# A fitted model's guesses (not first-principles results)

crystal & symmetry & system & functional & remark & result \\
\hline
tetragonal GaAlS3 & P4mm & - & ML-HSE06 hybrid DFT & - & predicted band gap 2.26 eV \\
Fddd RuAl2(001) on R-3m KDyS2(10-14) & - & - & ML-r2SCAN+rVV10 with HSE06 band edges & 4f levels left out & valence band lineup (RuAl2 measured from KDyS2) 2.48 eV \\
tetragonal ordered Mg2Ge0.5Si0.5 & P4/mmm & - & ML-r2SCAN meta-GGA & - & ΔEf -0.29 eV per atom \\
Co2FeAl(100) (Fm-3m)/BaZnF4(110) (Cmc21) Schottky contact & - & - & ML-r2SCAN+rVV10 with HSE06 band edges & this method failed a lab check & n-SBH 2.24 eV \\
amorphous 71.8SiO2–17.3Al2O3–7.1Ta2O5–3.8Y2O3 (mol%) & - & - & ML-r2SCAN meta-GGA & a learned potential made the glass & ΔEf -3.00 eV per atom \\
monoclinic GdCr16ScGa6O36 & Cm & - & ML-r2SCAN meta-GGA & - & bulk elastic modulus 199 GPa \\
Fe4Zr3TiO12 & P-1 & - & ML-r2SCAN+rVV10, without spin-orbit coupling, averaged at 300 K, over all directions & - & average hole effective mass 27.1 mₑ \\
Ni2Si(100) (Pnma)/HgF2(110) (Fm-3m) Schottky contact & - & - & ML-r2SCAN+rVV10 with HSE06 band edges & this method failed a lab check & n-SBH -0.14 eV \\
TiAs2S & P21/m & - & ML-r2SCAN+rVV10 & - & bulk elastic modulus 71 GPa \\
cubic Zr4O7F & P-43m & - & ML-HSE06 hybrid DFT & - & predicted band gap 0.05 eV \\
Ca2AgCu2 & Immm & (112) surface & ML-RPBE & - & energy of sulfur adsorption with the revised Perdew–Burke–Ernzerhof (RPBE) functional -2.14 eV \\
tetragonal Zr2Ag2Ga & P4/mbm & (301)-oriented surface & ML-r2SCAN meta-GGA & - & E_vac − EF 3.95 eV \\
RbNaZn3O4 & Cm & Rb vacancy & ML-HSE06 hybrid DFT & further charges may be stable & trap level Et − Ev (+/0) 0.02 eV \\
ThIrSn & F-43m & at 300 K & ML-r2SCAN meta-GGA & - & kL (no isotope scattering) 3.9 W/m-K \\
YPd3 on top of ZnO(10-10) & - & - & ML-r2SCAN with HSE06 band edges & this method failed a lab check & n-SBH -0.24 eV \\
Na3AcSc2Se3O3 & P4/nmm & (111) surface & an ML model of the study of adsorption in HSE06+D4 (starting from r2SCAN's structures) & - & adsorption energy of fluorine from HSE06 with the D4 dispersion correction -0.72 eV \\
monoclinic K2GaAlSe4 & C2/c & Ga-on-Se antisite defect, defect formation energy minimized over growth conditions & ML-r2SCAN+rVV10 with HSE06 band edges & further charges may be stable & E_form (EF at midgap) 2.41 eV \\
W3Ni on top of HfSiO4 & - & - & ML-r2SCAN meta-GGA & a learned potential made the glass; this method failed a lab check & WF_eff 4.32 eV \\
Sr2(NO3)(OH)3 & P-62m & La on Sr's site & ML-DD-RSH-CAM & further charges may be stable & trap level Et − Ev (+/0) 5.74 eV \\
Ca3Ti2O7(100) (Cmc21)/ThOTe(001) (P4/nmm) heterointerface & - & - & ML-r2SCAN+rVV10 with HSE06 band edges & - & valence band lineup (Ca3Ti2O7 measured from ThOTe) -0.28 eV \\
amorphous Ge14Si10Te76 & - & - & ML-r2SCAN+D3 & a learned potential made the glass & ΔEf 0.06 eV per atom \\
tetragonal Cs2Ba2AsSb & P4mm & 300 K & ML-r2SCAN+rVV10 & - & kL (no isotope scattering) 0.63 W/m-K \\
trigonal Y3Mg3TaSi2O14 & P321 & - & ML-r2SCAN meta-GGA & - & ε(0) 21.4 \\
bilayer GaNH3F3 & - & - & ML-r2SCAN+rVV10 & this method failed a lab check & work of adhesion (Wad) 0.538 J/m^2 \\